Estimated by a model fitted to DFT

monoclinic HfO2, S substituting for O as a nearest neighbour of As substituting for Hf; surrogate HSE06 (remark: shallow levels aren't counted); ε(+7/+5) − E_V: 0.49 eV